Cd1 K1 N3 O6 [#146], V<sub>O</sub> by ML-hybrid DFT (HSE06) (remark: further charges may be stable) → E(1+/0) - E<sub>VBM</sub> 1.6 eV
Ba1 P1 Se3 [#14], V<sub>Se</sub> by ML-DD-RSH-CAM (remark: further charges may be stable) → E(1+/0) - E<sub>VBM</sub> 0.6 eV
(010)-oriented Mn2 Ni1 O12 Sb2 Si2 surface [#14] by ML-DFT (r2SCAN) → ionization energy 5.7 eV
Nb5Si4 [P41212] by ML-DFT (r2SCAN) → intraband plasma frequency 2.5 eV
monolayer MoTe2 on Pd(111) by ML-r²SCAN+rVV10 → unrelaxed work of adhesion 1.6 J m-2
potassium heptafluoroprotactinate(V) [#15] by ML-DFT (r2SCAN) (remark: without LO-TO splitting) → highest phonon wavenumber at q = 0 (without LO–TO splitting) 538 1/cm
Ag6 Hf1 I1 Ta1 Te7 [#35], temperature: 300 by ML-DFT (r2SCAN) → mean κ<sub>lat</sub> at 300 K with no phonon–isotope scattering (r2SCAN phonon BTE) 0.7 W/(m K)
NaSbO<sub>3</sub>/YSc<sub>0.75</sub>In<sub>0.25</sub>O<sub>3</sub> heterostructure on a (001) BaSnO<sub>3</sub> substrate by an ML model of a dielectric-dependent hybrid with spin–orbit coupling (remark: this method failed a lab check) → conduction-band offset (YSc<sub>0.75</sub>In<sub>0.25</sub>O<sub>3</sub> minus NaSbO<sub>3</sub>) 3.9 eV
amorphous S67In10Se23 by ML-DFT (r2SCAN) (remark: a learned potential made the glass) → dielectric constant κ (static) 8
amorphous Si94B6 oxynitride with 6% N by ML-r²SCAN+rVV10 (remark: a learned potential made the glass) → formation energy E<sub>f</sub> -2.8 eV/atom
C4H10I3NZr [Ia-3], neutral C vacancy, C-rich by ML-r²SCAN+rVV10 → energy of formation 0.5 eV
(102)-oriented Rb3 S6 Sn2 U1 surface [#12] by an ML model of the study of adsorption in HSE06+D4 (starting from r²SCAN+rVV10's structures) → HSE06+D4 adsorption energy of sulfur 0.1 eV
Mg22 Sc1 Tb6 [#160] by ML-DFT (r2SCAN) → shear modulus of elasticity 23 GPa
hexagonal Pd<sub>2</sub>Si(0001)/cubic CaS(100) Schottky contact by ML-r²SCAN+rVV10 with HSE06 band edges (remark: this method failed a lab check) → φ<sub>Bn</sub> 1.1 eV
Se2 Te1 Y2 [#62] by ML-DFT (r2SCAN) (remark: without LO-TO splitting) → highest phonon wavenumber at q = 0 (without LO–TO splitting) 225 1/cm
In<sub>0.1875</sub>Ga<sub>0.8125</sub>As/Al<sub>0.4375</sub>Ga<sub>0.5625</sub>As heterostructure on a (001) GaSb substrate by ML-HSE06 with spin–orbit coupling (remark: this method failed a lab check) → valence-band offset (In<sub>0.1875</sub>Ga<sub>0.8125</sub>As minus Al<sub>0.4375</sub>Ga<sub>0.5625</sub>As) 0.2 eV